Estimated by a model fitted to DFT

crystal & method & remark & work of separation [J/m²] \\
\hline
orthorhombic HfSi$_2$(010) on a monoclinic Ta$_2$Se$_3$(10$\bar{1}$) substrate & ML-estimated r²SCAN+rVV10 & - & 1.71 \\
cubic CuAu$_3$(110) on a hexagonal MoN(10$\bar{1}$0) substrate & ML-estimated r²SCAN+rVV10 & - & 2.85 \\
cubic YH$_2$(110) on a hexagonal K$_3$As(10$\bar{1}$0) substrate & ML-estimated r²SCAN+rVV10 & this method failed a lab check: work of separation & 0.88 \\
Pm-3m CuAu3(110) on I4/mmm CaO2(001) & ML-estimated r²SCAN+rVV10 & this method failed a lab check: work of separation & 0.94 \\
cubic Na(110) on an orthorhombic FeB(110) substrate & ML-estimated r²SCAN+rVV10 & - & 1.29 \\
I4/mmm SrGa4(101) on R-3m Bi(0001) & ML-estimated r²SCAN+rVV10 & - & 0.76 \\
hexagonal Nd(0001) on a rhombohedral RbLaO$_2$(0001) substrate & ML-estimated r²SCAN+rVV10 & this method failed a lab check: work of separation & 0.26 \\
CoAl(110) on top of rock salt-structured VC(110) & ML-estimated r²SCAN+rVV10 & this method has passed no lab check, and failed one on pairs that react & 4.29 \\
Pd(111) on top of valentinite-structured Sb$_2$O$_3$(100) & ML-estimated r²SCAN+rVV10 & this method failed a lab check: a work of adhesion's change between two substrates & 0.89 \\
orthorhombic Pt$_2$Ge$_3$(100) on a rhombohedral Pt$_2$Te$_3$(0001) substrate & ML-estimated r²SCAN+rVV10 & - & 1.13 \\
Y(0001) on top of SiO$_2$(101) (α-cristobalite type) & ML-estimated r²SCAN+rVV10 & this method failed a lab check: a work of adhesion's change between two substrates & 0.92 \\
Fm-3m Ag(111) on Fm-3m Na2O(111) & ML-estimated r²SCAN+rVV10 & this method failed a lab check: work of separation & 0.53 \\
tetragonal WB(001) on a cubic FeRh(110) substrate & ML-estimated r²SCAN+rVV10 & - & 4.63 \\
Co(0001) on top of TaN(11$\bar{2}$0) (ε-TaN type) & ML-estimated r²SCAN+rVV10 & this method has passed no lab check, and failed one on pairs that react & 2.85 \\
K(110) on top of Ta-terminated TaN(10$\bar{1}$2) (tungsten carbide type) & ML-estimated r²SCAN+rVV10 & this method has passed no lab check, and failed one on pairs that react & 1.16 \\
Nb(110) on top of ζ-Fe2N-structured W$_2$C(101) & ML-estimated r²SCAN+rVV10 & this method has passed no lab check, and failed one on pairs that react & 4.74 \\